Surrogate-model predictions

Task: estimate the ML-predicted HSE06 result for the B-C pair (B_Hf–Cᵢ) in monoclinic hafnium oxide [P2₁/c, monoclinic].
Answer: binding energy (positive if they attract) (B_Hf(-1) + C_i(-2) → B_Hf–C_i(-3)) 1.43 eV